Formula, Space group, Theory, m_e* [m0]
K2ZnSnGe10Te12Se4, I-42m, ML-HSE06 + spin-orbit coupling, 0.4
Li2Hg(CO3)2, R-3, ML-r2SCAN, 0.8
BaLa2PO5, C2/c, ML-r2SCAN+U, 1.8
SrGaF5, C2/c, ML-r2SCAN, 0.6
CsTiSbO4, P21/m, ML-r2SCAN+rVV10, 2.1
Cs2AgAuI6, I222, ML-r2SCAN+rVV10, 0.5
H3C7S3Br2, P21, ML-r2SCAN+rVV10, 4
Cs2MgCaP2, C222, ML-r2SCAN+rVV10, 0.4
In2TiF6, C2/m, ML-r2SCAN+U, 6
Sr3NCl3, C2/m, ML-r2SCAN+rVV10, 0.5
C6H14ClNO3Fe, P-1, ML-r2SCAN+rVV10, 24
C12H15N3O, P-1, ML-r2SCAN+rVV10, 6
Cs4Nb8SiO18(PO4)4, P-4m2, ML-r2SCAN, 1.8
BaGeTe2Au2S2, C2, ML-r2SCAN+rVV10, 0.4
Cs4Sc3BiSb3AsS11, P-1, ML-r2SCAN, 0.8
SrZn2Ti2O7, Imm2, ML-r2SCAN, 4
Na2Ag(CO3)2, C2/m, ML-r2SCAN, 1.5
C17H9ClO3, P-1, ML-r2SCAN+rVV10, 7
Rb3Tl2Sb3F22, Cmmm, ML-r2SCAN, 1.6
C5H9Al3FB2O12P3, P-1, ML-r2SCAN+rVV10, 1.5
C18H15Cl3In4, P-1, ML-r2SCAN+rVV10, 1.6
Mg2(O2)Cl2, P-3m1, ML-r2SCAN+rVV10, 1.2
Ra5Sr5Fe3Co2Mo5S30, C2/c, ML-r2SCAN+U, 10
ordered Sb2Se1.5S1.5, P21/m, ML-r2SCAN, 0.4